Machine-learning estimates, not calculations

Formula, Theory, Remark, Work of separation per unit area [J m-2]
orthorhombic Cu2GeTe3(010)/C40 TaGe2(0001) stack, ML-estimated r2SCAN+rVV10, -, 1.3
P-6m2 WN(0001) on P63/m Sr3GaN3(0001), ML-estimated r2SCAN+rVV10, this method failed a lab check: work of separation, 3.35
Fd-3m C(100) on Pnma Sr3GeO(010), ML-estimated r2SCAN+rVV10, -, 1.46
hexagonal NbN(10-10)/fcc Ni(110) stack, ML-estimated r2SCAN+rVV10, -, 2.92
orthorhombic Nb3B4(001)/hexagonal Re(10-10) stack, ML-estimated r2SCAN+rVV10, -, 4.91
I-43d Y2C3(110) on F-43m InP(110), ML-estimated r2SCAN+rVV10, this method failed a lab check: work of separation, 1.8
tetragonal Sn(100)/orthorhombic MgTe2O5(110) stack, ML-estimated r2SCAN+rVV10, this method failed a lab check: work of separation, 0.51
InSe(0001) (P63/mmc)/orthorhombic YF3(101) stack, ML-estimated r2SCAN+rVV10, -, 0.26